Estimates for ideal, clean interfaces

When Pm-3m YPt3(110) on I4/mmm Bi2O2Se(103) is calculated with ML-predicted r²SCAN+rVV10 (remark: this method failed a lab check: work of separation), the work per unit area to separate the interface into two free surfaces is 1.9 J m⁻². When PdAs2(110)/rhombohedral CuAlO2(01-12) is calculated with ML-predicted r²SCAN+rVV10 (remark: this method failed a lab check: work of separation), the work per unit area to separate the interface into two free surfaces is 0.79 J m⁻². When LaRu2(100)/Mg(0001) is calculated with ML-predicted r²SCAN+rVV10, the work per unit area to separate the interface into two free surfaces is 2.42 J m⁻². We ran ML-predicted r²SCAN+rVV10 on Mo2C(101)/Pt2B(10-10) and found that its work per unit area to separate the interface into two free surfaces is 4.08 J m⁻². We ran ML-predicted r²SCAN+rVV10 on Fe(110)/ThIr5(0001) and found that its work per unit area to separate the interface into two free surfaces is 5.06 J m⁻². We ran ML-predicted r²SCAN+rVV10 on the matlockite-structured LaOCl(001)–Ce(111) interface (remark: this method failed a lab check: a work of adhesion's change between two substrates) and found that its reversible work per unit area to separate the interface into two free surfaces is 0.77 J m⁻². When TaN(10-10) [P-6m2]/FeAl6(001) is calculated with ML-predicted r²SCAN+rVV10, the work per unit area to separate the interface into two free surfaces is 2.07 J m⁻². We ran ML-predicted r²SCAN+rVV10 on I4/mcm Zr2Ni(110) on Fm-3m SrF2(111) (remark: this method failed a lab check: work of separation) and found that its work per unit area to separate the interface into two free surfaces is 0.95 J m⁻². When hexagonal BN(0001)/BaMg2As2(0001) is calculated with ML-predicted r²SCAN+rVV10, the work per unit area to separate the interface into two free surfaces is 0.32 J m⁻². We ran ML-predicted r²SCAN+rVV10 on P4/mmm TiAl(101) on R-3 BiI3(0001) (remark: this method failed a lab check: work of separation) and found that its work per unit area to separate the interface into two free surfaces is 0.9 J m⁻². When La2BiO2(101)/SmRh(100) is calculated with ML-predicted r²SCAN+rVV10, the work per unit area to separate the interface into two free surfaces is 2.27 J m⁻². When Nb(100)/V3Ge(100) is calculated with ML-predicted r²SCAN+rVV10, the work per unit area to separate the interface into two free surfaces is 4.61 J m⁻². When Fd-3m LuIr2(111) on P4/mmm CoPt(101) is calculated with ML-predicted r²SCAN+rVV10, the work per unit area to separate the interface into two free surfaces is 4.25 J m⁻². When the B-ended aluminium diboride-structured TaB2(0001)–La(001) interface is calculated with ML-predicted r²SCAN+rVV10 (remark: this method has passed no lab check, and failed one on pairs that react), the reversible work per unit area to separate the interface into two free surfaces is 3.65 J m⁻². We ran ML-predicted r²SCAN+rVV10 on CoAl(100)/Gd3GaO6(110) (remark: this method failed a lab check: work of separation) and found that its work per unit area to separate the interface into two free surfaces is 2.01 J m⁻². We ran ML-predicted r²SCAN+rVV10 on AuSn(10-11)/GaP(110) (remark: this method failed a lab check: work of separation) and found that its work per unit area to separate the interface into two free surfaces is 1.01 J m⁻². When Ti3O(0001)/SrAg5(0001) is calculated with ML-predicted r²SCAN+rVV10, the work per unit area to separate the interface into two free surfaces is 3.09 J m⁻². We ran ML-predicted r²SCAN+rVV10 on HoHg(111)/Pt2B(10-10) and found that its work per unit area to separate the interface into two free surfaces is 3.38 J m⁻². We ran ML-predicted r²SCAN+rVV10 on the zircon-structured ScPO4(100)–Ce(001) interface (remark: this method failed a lab check: a work of adhesion's change between two substrates) and found that its reversible work per unit area to separate the interface into two free surfaces is 1.17 J m⁻². When TaB2(10-11)/ferroelectric orthorhombic ZrO2(110) is calculated with ML-predicted r²SCAN+rVV10 (remark: this method failed a lab check: work of separation), the work per unit area to separate the interface into two free surfaces is 1.55 J m⁻². When BiInO3(010)/InGaAs2(112) [zincblende (110)] is calculated with ML-predicted r²SCAN+rVV10, the work per unit area to separate the interface into two free surfaces is 1.34 J m⁻². We ran ML-predicted r²SCAN+rVV10 on Pd(100)/HgIn(10-14) and found that its work per unit area to separate the interface into two free surfaces is 3.12 J m⁻². We ran ML-predicted r²SCAN+rVV10 on Pm-3m ZrRu(100) on I41/amd Sn(100) and found that its work per unit area to separate the interface into two free surfaces is 3.61 J m⁻². We ran ML-predicted r²SCAN+rVV10 on Cd(10-11)/BaZrO3(100) (remark: this method failed a lab check: work of separation) and found that its work per unit area to separate the interface into two free surfaces is 0.74 J m⁻².